According to ML-r2SCAN+rVV10, amorphous In₀.₆₃Te₀.₃₇O₁.₆₈₅ (remark: a learned potential made the glass) has a mass density of 6.30 g/cm³.
According to ML-r2SCAN+U+rVV10, VSr₂O₄(010) surface (space group #14) has a surface energy per unit area of 0.98 J m⁻².